Machine-learning estimates, not calculations

{"compound": "I4/m Ba2CaWO6(110) on F-43m InP(100)", "method": "ML-r2SCAN+rVV10", "separation work [J/m^2]": 1.3}